Surrogate-model predictions

low quartz (SiO<sub>2</sub>), I<sub>O</sub>-Ga<sub>Si</sub> associate by ML-predicted HSE06 → binding energy (positive = bound) for neutral defects 6.6 eV
polar orthorhombic HfO<sub>2</sub> [Pca2<sub>1</sub>, No. 29], Fe<sub>i</sub>-Mg<sub>Hf</sub> associate by surrogate HSE06 → binding energy (positive = bound) for (Mg<sub>Hf</sub>–Fe<sub>i</sub>)<sup>-4</sup> from Mg<sub>Hf</sub><sup>-2</sup> + Fe<sub>i</sub><sup>-2</sup> -0.16 eV
diamond cubic Si, Mn<sub>i</sub>-N<sub>Si</sub> associate by ML-estimated HSE06 (remark: shallow levels aren't counted) → donor ionization energy (+1/0) 0.6 eV
rhombohedral AlLaO<sub>3</sub>, Ta<sub>Al</sub>-Fe<sub>La</sub> associate by ML-predicted HSE06 → binding energy (positive = bound) for (Fe<sub>La</sub>–Ta<sub>Al</sub>)<sup>+1</sup> from Fe<sub>La</sub><sup>-1</sup> + Ta<sub>Al</sub><sup>+2</sup> 0.78 eV
zinc-blende GaSb, Mn<sub>i</sub>-Mo<sub>Ga</sub> associate by ML-HSE06 (remark: shallow levels aren't counted) → E(+2/+1) - E<sub>VBM</sub> 0.03 eV
wurtzite AlN [P63mc], Ge on Al's site next to interstitial K by estimated HSE06 (remark: shallow levels aren't counted) → E(-1/-2) - E<sub>VBM</sub> 5.5 eV
B1 MgO, H<sub>i</sub>-Hf<sub>Mg</sub> associate by estimated HSE06 (remark: shallow levels aren't counted) → E(+3/+1) - E<sub>VBM</sub> 3.43 eV
alpha-Al2O3 [R-3c], Cd on Al's site next to Ga on Al's site by ML-HSE06 (remark: shallow levels aren't counted) → acceptor ionization energy (0/-1) 1.04 eV
diamond-cubic Ge [Fd-3m], Y on Ge's site next to a vacancy of Ge by ML-HSE06 (remark: shallow levels aren't counted) → E(-1/-2) - E<sub>VBM</sub> 0.41 eV
romarchite (SnO), O<sub>Sn</sub>-Be<sub>Sn</sub> associate by estimated HSE06 → binding energy (positive = bound) for Fermi energy at mid-gap 0.33 eV
beta-Ga<sub>2</sub>O<sub>3</sub>, I<sub>O</sub>-C<sub>O</sub> associate by surrogate HSE06 → binding energy (positive = bound) for (C<sub>O</sub>–I<sub>O</sub>)<sup>+5</sup> from C<sub>O</sub><sup>+4</sup> + I<sub>O</sub><sup>+1</sup> -1.09 eV
4H-SiC, tantalum interstitial migration, +1 charge state by ML-r2SCAN → migration barrier 2.41 eV